Estimated by a model fitted to DFT

alpha-Al2O3 (space group R-3c), S atom occupying an O site next to a Cu interstitial
functional: ML-predicted HSE06
remark: shallow levels aren't counted
transition level above valence band (+2/+1): 2.83 eV

crystalline InGaZnO4, with Ga and Zn ordered in rows, complex of a single S atom replacing O and K on the Zn sublattice at nearest-neighbour separation
functional: ML-predicted HSE06
remark: shallow levels aren't counted
ε(+3/+1) referenced to the valence band edge: 1.2 eV

monoclinic HfO2 (space group P21/c), Cu_Hf-Sn_Hf pair
functional: estimated HSE06
remark: shallow levels aren't counted
ε(0/-1) referenced to the valence band edge: 0.92 eV

w-AlN, Ti substituting for Al next to an interstitial Be atom
functional: surrogate HSE06
remark: shallow levels aren't counted
+3/+2 charge-state transition energy above the VBM: 2.03 eV